Properties predicted by machine learning for real and hypothetical materials (not first-principles results):

Compound; Functional; Remark; Estimated E_Tauc [eV]
a-Ta0.61Ba0.19Ge0.14Si0.06Ox; ML-r2SCAN with HSE06's shift; "a learned potential made the glass; this method failed a lab check"; 4.90
a-Se0.67Ga0.22Ge0.11; ML-r2SCAN with HSE06's shift; "a learned potential made the glass; this method failed a lab check"; 1.57
amorphous Hf69Si19Y12 oxide; ML-r2SCAN with HSE06's shift; "a learned potential made the glass; this method failed a lab check"; 5.67
amorphous Si70B18Ti12 oxide; ML-r2SCAN with HSE06's shift; "a learned potential made the glass; this method failed a lab check"; 5.15
amorphous Al46Si28Mg17K9 oxide; ML-r2SCAN with HSE06's shift; "a learned potential made the glass; this method failed a lab check"; 5.69
a-La0.55Hf0.21Al0.15Nb0.09Ox; ML-r2SCAN with HSE06's shift; "a learned potential made the glass; this method failed a lab check"; 4.85
a-Hf0.71Ti0.11Pb0.11Sc0.07Ox; ML-r2SCAN with HSE06's shift; "a learned potential made the glass; this method failed a lab check"; 4.13
a-Nb0.54Si0.34Zr0.07Y0.05Ox; ML-r2SCAN with HSE06's shift; "a learned potential made the glass; this method failed a lab check"; 4.44